Estimates, from a fitted model

For each compound: ML-estimated band gap [eV]; ML-estimated room-temperature thermal conductivity [W/(m K)]; ML-estimated enthalpy of formation [eV/atom]; ML-estimated melting temperature [K]
ZnCu1.8Ag0.2SiTe4 = 1.41 2.1 -0.26 1000
Tm0.04Yb0.96I3 = 2.50 0.79 -1.5 1000
Cd1.94Ca0.06Os2O7 = 0.09 4.1 -1.3 1600
Cl15Cs2PtSc3 = 2.70 0.76 -2.0 850
NaSe2Y = 3.23 3.1 -1.9 1700
N4O3Se3Sm2 = 2.59 2.2 -1.2 900
La3AgGeS7 = 2.61 1.0 -1.7 1600
Cd3KO6Sn2 = 2.46 1.7 -1.5 1200
Ga2BiSeI7 = 1.98 0.50 -0.55 630
Sn0.23TeN0.77 = 0.81 3.1 0.33 740
CsMoO6Sb = 3.05 1.9 -1.9 1300
Li2NaAlCl6 (Fm-3m) = 7.19 1.1 -2.0 700
Ca2.32Dy1.68Bi3 (#220) = 0.15 1.2 -1.0 1800
BiSe0.39S0.61I = 1.37 0.60 -0.38 800
LiO6TeV = 2.55 3.8 -1.8 1000
ScGeTe3 = 0.71 1.5 -0.75 1100
SrSm3BiO7 = 3.33 1.1 -3.1 2000
TlAgS1.75O0.25 = 1.36 0.42 -0.23 800
Rb0.98Na0.02PrSe2 = 2.89 1.8 -2.0 1600
Ni0.3Fe2.7O4 = 1.95 7.6 -1.7 1700
Cu2EuGeTe4 = 1.02 1.4 -0.58 1000
BaMo2O9W = 1.91 2.0 -2.3 1300
CaCsI3 = 5.16 0.57 -1.9 930
PbC4O9 (P321) = 4.71 1.5 -1.4 680
RbMn2Al3O7 = 4.16 2.9 -2.9 1800
Ta0.5Hf0.55N0.45O1.5 = 2.04 3.7 -2.9 2400
Ga1.72Fe0.28O3 = 3.32 7.0 -2.1 1800
Ce0.99Gd0.01O2 (#225) = 3.24 11 -3.8 2900
K0.94Cs0.06GdSe2 = 3.07 2.0 -2.0 1700
Si1.7Ge0.3H6Se = 4.38 3.2 -0.08 360
Cs0.054RbTl0.846Cl3 = 2.52 0.53 -1.5 630
CrO6Sm2 = 2.34 2.8 -3.0 1700